Values estimated by a neural network for possibly hypothetical materials (not calculations):

[ML-r2SCAN] CoHfNi in Ima2, no. 46: energy of formation = -0.34 eV per atom